# Values estimated by a neural network for known or invented materials (not calculations)

We ran ML-HSE06 on La2NiO10Sr2U [#225] and found that its predicted band gap is 2.4 eV.
We ran ML-HSE06 on Al7Au16In [#58] and found that its predicted band gap is 0.0 eV.
We ran ML-HSE06 on Zn4As2Se [P42/nmc] and found that its predicted band gap is 0.9 eV.
When Cs2O4S [#62] is calculated with ML-DD-r²SCANH with spin-orbit coupling, the predicted band gap is 9.8 eV.
When O2SbTl [#57] is calculated with ML-DD-r²SCANH with spin-orbit coupling, the predicted band gap is 3.2 eV.
When BaHfNaO6Sb [#11] is calculated with ML-HSE06, the predicted band gap is 5.2 eV.
We ran ML-HSE06 on AsBr6Nd [#26] (remark: 4f levels left out) and found that its predicted band gap is 3.4 eV.
We ran ML-HSE06 on C34H26 [P-1] and found that its predicted band gap is 2.9 eV.